Estimates, from a fitted model

Columns: ML-estimated band gap [electron volts]; ML-estimated bulk modulus B [GPa]; ML-estimated Young's modulus [GPa]; ML-estimated thermal conductivity k [W/m·K]; ML-estimated highest Raman-active frequency [cm^-1]
KGaGeS₄: 3.3 22.4 32.2 1.6 450
AlGeSe: 1.7 35.3 54 12 411
Cd₀.₀₃₂Hg₀.₇₆₈In₂.₁Ag₀.₁Te₄: 0.8 27.9 36.7 0.76 184
CsMoNaO₄: 4.4 27.7 35.4 1.4 909
Hf₁.₃₀₂Zr₀.₅₅₈CuS₄: 1.2 84 84 1.4 380
K₁.₇Na₀.₃CdO₂ (Pbcn, No. 60): 2.8 46.3 52 1.9 509
Ag₁.₉Au₀.₁O: 1.7 76 24.4 1.8 558
Mg₀.₄Zn₀.₆O: 4.2 130 128 18 608
CsZn0.24W1.76O6 (Fd-3m): 3.5 76 94 1.5 1011
Ba3AlO4Cl: 5.1 71 90 1.4 733
Be₃C₂O₇: 7.5 68 120 9 1669
Mn₀.₅Ti₀.₅O₂: 1.6 161 232 5.8 778
CaCuCl4: 2.8 23.4 28.0 1.5 350
Li₂SnMoSe₄ (Pc, No. 7): 1.3 29.6 40.9 1.8 382
Te0.539PbSe0.35S0.1O0.011: 0.33 44.8 61 1.0 74.2
Sn₀.₈₅Ge₀.₁₅Se: 0.9 34.4 41.5 0.77 200
GePdO3: 2.7 59 85 16 784
Ge₀.₉₅Zr₀.₀₅O₂: 4.8 98 138 14 924
GaTa₂NO₅: 2.9 233 271 3.6 903
Cs2AgBi0.7Sb0.3Br6: 2.1 23.4 23.2 0.34 185
HgS₀.₉₆Mo₀.₀₄O₄: 4.0 69 55 2.0 1158
NbAg₃S₄: 2.4 25.6 30.5 1.1 415
RbGa₀.₈Al₀.₂Se₂: 2.6 21.7 27.4 0.9 363
Cd₀.₉₃Zn₀.₀₇O: 2.6 146 123 4.9 395